These calculated values have been blurred a little, so none is exact

hexagonal GaN, Fe on the Ga sublattice in the first coordination shell of an extra Ga atom between lattice sites; approximate HSE06 (remark: Fe_Ga–Ga_i(+1) has rearranged away from the named sites); binding energy (positive if they attract) (between neutral defects) 4.23 eV
α-Al2O3, Cl on O's site next to interstitial O; approximate HSE06; pair binding energy for a Fermi level at mid-gap 0.63 eV
LiTaO3 [R3c], Pd migration by the interstitial mechanism, rhombohedral, charge +2, unpaired electrons: 2; approximate r2SCAN (remark: If the spin changes on the way, to 0 unpaired electrons, the barrier in r2SCAN could be as low as 1.75 eV; If the spin changes on the way, to 0 unpaired electrons, the barrier in HSE06 could be as low as 1.71 eV); migration barrier (in all three dimensions) 2.23 eV
Si2N2O [Cmc21], Al_Si substitutional defect and one F atom in place of a host O atom on neighbouring sites; approximate HSE06 (remark: the host may rearrange around F_O(0)); E_B (neutral) 4.92 eV
monoclinic ZrO2, vacancy left by a missing O atom as a nearest neighbour of Hf on the Zr sublattice; approximate HSE06; binding energy for E_F pinned at mid-gap -0.18 eV
silicon, nearest-neighbor pair of interstitial fluorine and a bismuth atom occupying a silicon site; approximate HSE06; E_C − ε(+2/0) 1.15 eV
monoclinic HfO2, La on Hf's site next to S on O's site; approximate HSE06 (remark: a level of La_Hf–S_O may be missing); association energy for La_Hf(-1) + S_O(+2) → La_Hf–S_O(+1) 1.36 eV
anatase TiO2, Cr_int in the +3 charge state, unpaired electrons: 3; approximate r2SCAN; hopping barrier for long-range diffusion (in all three dimensions) 1.05 eV
bixbyite Y2O3, Ge_Y-V_Y complex; approximate HSE06 (remark: the host may rearrange around Ge_Y–v_Y(+1)); transition level above valence band (+1/-2) 1.72 eV
bixbyite In2O3, substitutional Mg on the In site directly beside substitutional Mg on the In site; approximate HSE06; energy released by the reaction Mg_In(-1) + Mg_In(-1) → Mg_In–Mg_In(-2) -0.84 eV
InGaZnO4 [P2/m], Al on the Ga site paired with an extra, interstitial F atom, an ordered alloy; approximate HSE06 (remark: Al_Ga–F_i(+1) can rearrange into a lower defect; Al_Ga–F_i can rearrange into a lower defect); ε(+2/+1) referenced to the valence band edge 0.56 eV
beta-Si3N4 [P63/m], Ti substituting for Si with one Al atom in place of a host Si atom as its nearest neighbour; approximate HSE06; reaction energy gain for Al_Si(-1) + Ti_Si(-1) → Al_Si–Ti_Si(-2) -1.05 eV
4H-silicon carbide, vanadium atom occupying a silicon lattice site next to a fluorine atom occupying a carbon lattice site; approximate HSE06; binding energy (positive if they attract) (between neutral defects) 2.44 eV
GeO2 [P42/mnm], Mn migration by the interstitial mechanism, rutile, charge +1, unpaired electrons: 4; approximate r2SCAN (remark: At the lowest form or the saddle a carrier is only weakly bound, and spreads over much of the supercell); migration barrier (along [0 0 1]) 0.71 eV
β-Ga2O3, C-on-O substitution and substitutional Ti on the Ga site on neighbouring sites; approximate HSE06; binding energy (positive if they attract) (C_O(0) + Ti_Ga(+1) → C_O–Ti_Ga(+1)) 0.19 eV
C [Fd-3m], Sn_C-Sn_C complex; approximate HSE06 (remark: Sn_C–Sn_C(+1) may not be converged); complex binding energy for total charge +1 -2.49 eV
SiO2 [P3221], interstitial Zr carrying total charge +2, α-quartz, unpaired electrons: 2; approximate HSE06; hopping barrier for long-range diffusion (along [0 0 1]) 0.12 eV
HfZrO4 [Pc], nearest-neighbour pair of substitutional Mg on the Hf site and one Si atom in place of a host Hf atom, an ordered alloy; approximate HSE06; energy lowering upon pairing, Mg_Hf(-2) + Si_Hf(0) → Mg_Hf–Si_Hf(-2) 0.07 eV
cubic GaP, Zn_Ga substitutional defect as a nearest neighbour of a single Zn atom replacing Ga; approximate HSE06; binding energy in the neutral charge state -0.28 eV
2H-AlN, nearest-neighbor pair of a Ga atom occupying an Al site and B in place of one Al atom; approximate HSE06; charge-conserving binding energy for B_Al(0) + Ga_Al(0) → B_Al–Ga_Al(0) -0.08 eV
B1 MgO, complex of a Sc_Mg substitution and Ti replacing a Mg atom; approximate HSE06; complex binding energy for total charge +1 0.27 eV
CaF2 [Fm-3m], V_Ca-F_i pair; approximate HSE06; fixed-charge binding energy for v_Ca(-1) + F_i(0) → v_Ca–F_i(-1) 1.19 eV
BN [P63/mmc], mobile interstitial In with charge +1, hexagonal; approximate r2SCAN; migration barrier (within the (0 0 1) plane) 0.11 eV
bulk 2H-MoS2, complex of a single P atom replacing S and Cl occupying one S site at nearest-neighbour separation; approximate HSE06; binding energy with pair and constituents neutral 1.24 eV